Machine-learning estimates, not calculations

Ge<sub>i</sub> migration in rhombohedral LAO (q=+2) was studied in estimated r²SCAN, where its migration barrier equals 1.59 eV.
The Ba<sub>Hf</sub>–Br<sub>O</sub> complex in monoclinic hafnia was studied in surrogate HSE (remark: shallow levels aren't counted), where its E(-/3-) - E<sub>VBM</sub> equals 5.47 eV.
The Mn<sub>Al</sub>–H<sub>i</sub> complex in α-aluminum oxide (R-3c) was studied in ML-predicted HSE, where its pairing energy for neutral pair from neutral constituents (positive = bound) equals 3.58 eV.
Ga on Y's site next to Te on O's site in cubic Y2O3 (Ia-3) was studied in ML-predicted HSE (remark: shallow levels aren't counted), where its E(5+/4+) - E<sub>VBM</sub> equals 0.01 eV.
Within ML-predicted r²SCAN, W<sub>i</sub> migration in anatase titanium dioxide (q=+3) is found to have a migration barrier of 1.63 eV.
Within surrogate HSE, the Ge<sub>In</sub>–Li<sub>In</sub> complex in indium phosphide is found to have a pairing energy for (Ge<sub>In</sub>–Li<sub>In</sub>)<sup>-</sup> from Ge<sub>In</sub><sup>+</sup> + Li<sub>In</sub><sup>2-</sup> (positive = bound) of 0.61 eV.
Within ML-HSE, the Sb<sub>Zr</sub>–Be<sub>i</sub> complex in monoclinic zirconium dioxide (remark: shallow levels aren't counted) is found to have an E(+/-) - E<sub>VBM</sub> of 4.48 eV.
Within ML-HSE, the C<sub>Ge</sub>–Zn<sub>Ge</sub> complex in germanium is found to have a pairing energy for neutral pair from neutral constituents (positive = bound) of 0.4 eV.
The Cl<sub>O</sub>–Ga<sub>O</sub> complex in disilicon dinitride oxide (Cmc2<sub>1</sub>) was studied in ML-HSE (remark: shallow levels aren't counted), where its E(+/0) - E<sub>VBM</sub> equals 2.57 eV.
Within surrogate HSE, the Cu<sub>La</sub>–H<sub>i</sub> complex in hexagonal lanthana is found to have a pairing energy for neutral pair from neutral constituents (positive = bound) of 4.41 eV.
Within ML-estimated HSE, the Se<sub>P</sub>–Zr<sub>Ga</sub> complex in gallium phosphide is found to have a pairing energy for (Se<sub>P</sub>–Zr<sub>Ga</sub>)<sup>2+</sup> from Se<sub>P</sub><sup>+</sup> + Zr<sub>Ga</sub><sup>+</sup> (positive = bound) of -0.34 eV.
Within ML-HSE, the Ga<sub>i</sub>–Ga<sub>i</sub> complex in gallium nitride (remark: shallow levels aren't counted) is found to have an E(5+/4+) - E<sub>VBM</sub> of 0.84 eV.
Ga on O's site next to Si on In's site in bixbyite In2O3 (Ia-3) was studied in ML-estimated HSE, where its pairing energy for (Ga<sub>O</sub>–Si<sub>In</sub>)<sup>2+</sup> from Ga<sub>O</sub><sup>+</sup> + Si<sub>In</sub><sup>+</sup> (positive = bound) equals 1.29 eV.
Cu migration by the interstitial mechanism in ZnTe (F-43m) (zinc-blende, charge 0) was studied in estimated HSE, where its migration barrier equals 0.25 eV.
Within ML-estimated HSE, the Li<sub>Zr</sub>–Y<sub>Zr</sub> complex in ordered Hf<sub>0.5</sub>Zr<sub>0.5</sub>O<sub>2</sub> (Pc) (an ordered alloy) is found to have a pairing energy for (Li<sub>Zr</sub>–Y<sub>Zr</sub>)<sup>4-</sup> from Li<sub>Zr</sub><sup>3-</sup> + Y<sub>Zr</sub><sup>-</sup> (positive = bound) of -0.35 eV.
Ga<sub>i</sub> migration in fluorite-type calcium fluoride (q=+1) was studied in ML-predicted r²SCAN, where its migration barrier equals 1.25 eV.
Within estimated HSE, P on O's site next to Te on O's site in cubic Sc2O3 (Ia-3) (remark: shallow levels aren't counted) is found to have an E(7+/5+) - E<sub>VBM</sub> of 1.03 eV.
Within estimated HSE, the S<sub>O</sub>–V<sub>Sn</sub> complex in tetragonal tin monoxide is found to have a pairing energy for (S<sub>O</sub>–V<sub>Sn</sub>)<sup>-</sup> from S<sub>O</sub><sup>0</sup> + V<sub>Sn</sub><sup>2-</sup> + h⁺ (positive = bound) of 1.12 eV.
Ag on Si's site next to B on Si's site in diamond cubic Si (Fd-3m) was studied in ML-predicted HSE, where its pairing energy for (Ag<sub>Si</sub>–B<sub>Si</sub>)<sup>-</sup> from Ag<sub>Si</sub><sup>0</sup> + B<sub>Si</sub><sup>-</sup> (positive = bound) equals 0.27 eV.
As<sub>i</sub> migration in 4H-silicon carbide (q=-1) was studied in ML-HSE, where its migration barrier equals 1.96 eV.
O<sub>i</sub> migration in aluminum arsenide (q=0) was studied in ML-HSE, where its migration barrier equals 2.28 eV.
Within ML-r²SCAN, migration of the Nb<sub>N</sub>–V<sub>N</sub> pair in rocksalt zirconium nitride is found to have a migration barrier of 4.01 eV.
The Be<sub>Ge</sub>–Si<sub>Ge</sub> complex in argutite (germania) was studied in ML-HSE, where its pairing energy for (Be<sub>Ge</sub>–Si<sub>Ge</sub>)<sup>0</sup> from Be<sub>Ge</sub><sup>0</sup> + Si<sub>Ge</sub><sup>0</sup> (positive = bound) equals 0.33 eV.
Migration of the P<sub>Rh</sub>–V<sub>Rh</sub> pair in rhodium metal was studied in estimated r²SCAN, where its migration barrier equals 1.2 eV.
The Sn<sub>Si</sub>–Fe<sub>i</sub> complex in alpha-quartz silica was studied in ML-estimated HSE, where its pairing energy for neutral pair from neutral constituents (positive = bound) equals 0.99 eV.
The Cl<sub>S</sub>–Na<sub>W</sub> complex in 2H-tungsten disulfide was studied in ML-predicted HSE (remark: shallow levels aren't counted), where its E(-/2-) - E<sub>VBM</sub> equals 0.63 eV.
Within ML-predicted HSE, the Ga<sub>N</sub>–O<sub>N</sub> complex in aluminum nitride is found to have a pairing energy for neutral pair from neutral constituents (positive = bound) of 2.57 eV.
Within surrogate HSE, Ti migration by the interstitial mechanism in Cu2O (Pn-3m) (cuprite, charge +1) is found to have a migration barrier of 0.66 eV.
The O<sub>N</sub>–Sr<sub>Si</sub> complex in beta-silicon nitride was studied in ML-HSE (remark: shallow levels aren't counted), where its E(0/-) - E<sub>VBM</sub> equals 1.4 eV.
Within ML-HSE, the As<sub>O</sub>–Zr<sub>Sn</sub> complex in rutile tin dioxide is found to have a pairing energy for (As<sub>O</sub>–Zr<sub>Sn</sub>)<sup>-</sup> from As<sub>O</sub><sup>-</sup> + Zr<sub>Sn</sub><sup>0</sup> (positive = bound) of -0.01 eV.
The V<sub>Mo</sub>–Na<sub>i</sub> complex in molybdenite (molybdenum disulphide) (P6<sub>3</sub>/mmc) was studied in estimated HSE (remark: shallow levels aren't counted), where its E(-/2-) - E<sub>VBM</sub> equals 0.86 eV.
The C<sub>Zr</sub>–Te<sub>O</sub> complex in zirconium silicate (I4<sub>1</sub>/amd) was studied in estimated HSE (remark: shallow levels aren't counted), where its E(4+/2+) - E<sub>VBM</sub> equals 0.86 eV.